Estimates from a network trained on simulations for possibly hypothetical materials (not first-principles results):

Compound & Symmetry & Method & Hole mass [m_e] \\
\hline
Na3PdS3Cl3F2 & P3 & ML-r2SCAN meta-GGA & 5.2 \\
CaBi$_2$MnSe$_5$ & P$\bar{1}$, triclinic & ML-r²SCAN+rVV10 & 1.70 \\